formula	symmetry	functional	remark	result
Ba3Sb	Pnma, #62	ML-r2SCAN	-	estimated electronic band gap 0.00 eV
GdY3V4O16	C222	ML-r2SCAN, quasi-harmonic to first order	-	direction-averaged linear expansion coefficient αL(300 K) computed with the r2SCAN functional 4.3 ×10⁻⁶ K⁻¹
junction between Zn0.5625Cd0.4375S0.4375Se0.5625 and Si, coherently strained to (110)-oriented Ge	-	ML-HSE06 with spin–orbit coupling	this method failed a lab check	ΔEc (Si relative to Zn0.5625Cd0.4375S0.4375Se0.5625) -0.01 eV
rhombohedral MoB2(01-12)/cubic Dy2O3(110)	-	ML-r2SCAN+rVV10 with HSE06 band edges	this method failed a lab check; 4f levels left out	electron Schottky barrier 1.72 eV